Neural-network predictions for possibly hypothetical materials (not first-principles results).

crystal; space group; functional; result
hexagonal V₂RaBa₃O₉; P6₃/mmc; ML-HSE; electronic permittivity 3.70
monoclinic Tl₃Al₄AsSe₉; Pm; ML-r2SCAN and r2SCAN+rVV10; electronic permittivity 6.85
rhombohedral Bi₂₄VMn₂La₂O₄₅; R3̄c; ML-HSE; electronic permittivity 5.57
rhombohedral Nb₂O₃; R3̄; ML-r²SCAN; electronic permittivity 18.0
cubic MnCs₄Fr₂As₂S₇; Pm3̄m; ML-r2SCAN+rVV10 and HSE06; electronic permittivity 3.74
tetragonal TaZn₂ScBa₂O₈; P4/mmm; ML-HSE; electronic permittivity 4.32
Cs2W3O8F4; C2; ML-HSE; electronic permittivity 3.04
cubic Sr₄GeAs₄; P4̄3n; ML-HSE; electronic permittivity 8.1
orthorhombic V₂Cu₂RaO₈; Cmce; ML-HSE; electronic permittivity 4.04
Rb4CdNi3F12; R-3m; ML-HSE; electronic permittivity 2.29
monoclinic CsSeO₂F; P2₁/c; ML-r²SCAN; electronic permittivity by r2SCAN 2.54
hexagonal GaInO₃; P6₃/mmc; ML-r²SCAN; electronic permittivity by r2SCAN 4.07